Estimates, from a fitted model

For each compound: ML-estimated bandgap [electronvolts]; ML-estimated modulus of elasticity [GPa]; ML-estimated bulk modulus [GPa]; ML-estimated melting point [K]
NaAgTe = 1.21, 33.2, 32.5, 1100
Sb$_{0.24}$Bi$_{0.76}$SeI (Pnma) = 1.35, 27.3, 22.9, 780
Sr$_{2}$Mg$_{0.04}$Zn$_{0.96}$O$_{2}$Cl$_{2}$ = 3.72, 84, 63, 1300
PtSO = 1.20, 87, 63, 1100
NiSe0.8O0.2 = 0.33, 94, 102, 1300
Zr$_{2}$Yb$_{2}$O$_{7}$ = 3.83, 243, 182, 2500
antimony pentafluoride = 6.38, 34.3, 14.2, 370
zinc indate = 3.07, 168, 168, 2100
LiO3RbTi = 4.17, 87, 64, 1300
Si6TeH2O15 = 5.30, 83, 49.3, 1000
SnSbScS4 = 1.27, 54, 37.7, 1200
Sc$_{2}$Se$_{2.55}$Te$_{0.45}$ = 1.08, 78, 53, 1700
CrAs2S3.6O0.4 = 1.40, 39.0, 20.1, 790
Hf$_{0.98}$Fe$_{0.02}$O$_{2}$ = 5.33, 267, 201, 2800
ZnCu1.88Ag0.12SiTe4 = 1.41, 62, 54, 1100
Cu$_{8}$NbNaGe$_{2}$S$_{11}$ = 1.97, 63, 59, 1100
Si$_{0.8}$W$_{0.2}$S$_{2}$ (P6$_{3}$/mmc) = 2.23, 35.2, 19.8, 1100
Na2Nb4Te4O19 = 3.57, 92, 56, 1300
La$_{3}$LuSe$_{5.25}$S$_{0.75}$ = 1.56, 78, 67, 1800
TlLu$_{0.97}$Er$_{0.03}$Se$_{2}$ = 1.43, 63, 44.0, 1600
Gd$_{2}$TiZn$_{0.25}$Co$_{0.75}$O$_{6}$ (P2$_{1}$/c) = 2.24, 201, 172, 2000
Rh$_{3}$Sc$_{3}$Nd$_{8}$O$_{21}$ = 2.33, 191, 167, 2300
AsCeRbS$_{4}$ = 2.11, 30.8, 23.2, 1100
Na$_{2}$Si$_{2}$Mg$_{3}$S$_{8}$ = 4.11, 55, 41.5, 1200